Machine-learning estimates, not calculations

With ML-predicted r²SCAN+rVV10, we obtain for the cubic Ta (110)/orthorhombic Pd₃B (001) interface a work of separation W_sep of 4.28 J/m^2.
With ML-predicted r²SCAN+rVV10, we obtain for the cubic Th (111)/monoclinic ZrO₂ (110) interface (remark: this method failed a lab check: work of separation) a work of separation W_sep of 1.66 J/m^2.
Calculations on the cubic TaN (100)/orthorhombic LaGaO₃ (100) interface with ML-predicted r²SCAN+rVV10 (remark: this method failed a lab check: work of separation) yield a work of separation W_sep of 2.03 J/m^2.
Calculations on the hexagonal ZrTe (101̄1)/cubic Cu (110) interface with ML-predicted r²SCAN+rVV10 yield a work of separation W_sep of 2.81 J/m^2.
Calculations on Pb (111) bonded to corundum-structured Al₂O₃ (112̄0) with ML-predicted r²SCAN+rVV10 (remark: this method failed a lab check: a work of adhesion's change between two substrates) yield a work of separation W_sep of 0.47 J/m^2.
With ML-predicted r²SCAN+rVV10, we obtain for the hexagonal CrSb (101̄0)/monoclinic Nb₂Se₃ (101̄) interface a work of separation W_sep of 0.44 J/m^2.
With ML-predicted r²SCAN+rVV10, we obtain for the monoclinic LiTa₃O₈ (010)/orthorhombic BaI₂ (001) interface a work of separation W_sep of 0.69 J/m^2.
With ML-predicted r²SCAN+rVV10, we obtain for the cubic MgAu (111)/cubic GaP (111)B interface (remark: this method failed a lab check: work of separation) a work of separation W_sep of 1.84 J/m^2.
Calculations on the tetragonal Ba₄Sb₂O (101)/hexagonal PbI₂ (0001) [4H polytype] interface with ML-predicted r²SCAN+rVV10 yield a work of separation W_sep of 0.27 J/m^2.
Calculations on the cubic V₃Sb (110)/cubic YAg (110) interface with ML-predicted r²SCAN+rVV10 yield a work of separation W_sep of 3.26 J/m^2.
Calculations on the hexagonal Nd (0001)/orthorhombic CrB₄ (001) interface with ML-predicted r²SCAN+rVV10 yield a work of separation W_sep of 3.36 J/m^2.
With ML-predicted r²SCAN+rVV10, we obtain for R-3c Zr3O(10-11) on I-42d ZnGeAs2(100) (remark: this method failed a lab check: work of separation) a work of separation W_sep of 2.69 J/m^2.
With ML-predicted r²SCAN+rVV10, we obtain for the cubic Ra (110)/orthorhombic YF₃ (010) interface (remark: this method failed a lab check: work of separation) a work of separation W_sep of 0.47 J/m^2.
Calculations on the tetragonal CrO₂ (100)/cubic LiAlGe (110) interface with ML-predicted r²SCAN+rVV10 (remark: this method failed a lab check: work of separation) yield a work of separation W_sep of 2.12 J/m^2.
Calculations on the cubic PmPo (100)/cubic Ca₄Al₆O₁₃ (100) interface with ML-predicted r²SCAN+rVV10 (remark: this method failed a lab check: work of separation) yield a work of separation W_sep of 1.03 J/m^2.
With ML-predicted r²SCAN+rVV10, we obtain for Im-3m Mo(100) on Pm-3m VTc(111) a work of separation W_sep of 5.16 J/m^2.
With ML-predicted r²SCAN+rVV10, we obtain for P42/mnm Bi2MgO6(100) on P-31m CdAs2O6(10-10) a work of separation W_sep of 1.56 J/m^2.
Calculations on the cubic Ir (100)/tetragonal CuAl₂ (110) interface with ML-predicted r²SCAN+rVV10 yield a work of separation W_sep of 5.73 J/m^2.
Calculations on the hexagonal Ta₄AlC₃ (0001)/orthorhombic BaAu₂P₄ (001) interface with ML-predicted r²SCAN+rVV10 (remark: this method failed a lab check: work of separation) yield a work of separation W_sep of 3.43 J/m^2.
Calculations on the tetragonal In (101)/trigonal Er₂O₂Se (0001) interface with ML-predicted r²SCAN+rVV10 (remark: this method failed a lab check: work of separation) yield a work of separation W_sep of 0.69 J/m^2.
With ML-predicted r²SCAN+rVV10, we obtain for the tetragonal FePt (101)/trigonal SrMg₂Sb₂ (101̄1) interface (remark: this method failed a lab check: work of separation) a work of separation W_sep of 1.5 J/m^2.
Calculations on the cubic Ti₃InN (100)/cubic Al (100) interface with ML-predicted r²SCAN+rVV10 yield a work of separation W_sep of 2.54 J/m^2.
With ML-predicted r²SCAN+rVV10, we obtain for Fm-3m Th(100) on Pnma IrSi(011) a work of separation W_sep of 3.71 J/m^2.
With ML-predicted r²SCAN+rVV10, we obtain for the tetragonal SnF₄ (001)/orthorhombic LaAsTe (001) interface a work of separation W_sep of 0.69 J/m^2.
Calculations on P63/mmc Tc(10-10) on Cmcm Sr3Sn2O7(100) with ML-predicted r²SCAN+rVV10 (remark: this method failed a lab check: work of separation) yield a work of separation W_sep of 1.3 J/m^2.
With ML-predicted r²SCAN+rVV10, we obtain for the cubic YH₂ (110)/monoclinic Cu₂GeS₃ (010) interface (remark: this method failed a lab check: work of separation) a work of separation W_sep of 2.02 J/m^2.
Calculations on the orthorhombic BaPd (010)/rhombohedral Ni₃S₂ (101̄1) interface with ML-predicted r²SCAN+rVV10 yield a work of separation W_sep of 1.36 J/m^2.
Calculations on the orthorhombic PtGe₂ (101)/cubic Ca (100) interface with ML-predicted r²SCAN+rVV10 yield a work of separation W_sep of 2.2 J/m^2.
With ML-predicted r²SCAN+rVV10, we obtain for the cubic MgPd (111)/orthorhombic NiB (110) interface a work of separation W_sep of 3.41 J/m^2.
With ML-predicted r²SCAN+rVV10, we obtain for the orthorhombic Ca₃Ti₂O₇ (110)/trigonal Rb₂PtC₂ (101̄0) interface a work of separation W_sep of 0.73 J/m^2.
Calculations on the hexagonal Pt₂B (0001)/cubic LuMg (100) interface with ML-predicted r²SCAN+rVV10 yield a work of separation W_sep of 4.54 J/m^2.
With ML-predicted r²SCAN+rVV10, we obtain for I-4 Cu2ZnSnS4(001) on Fm-3m MnS(100) a work of separation W_sep of 0.98 J/m^2.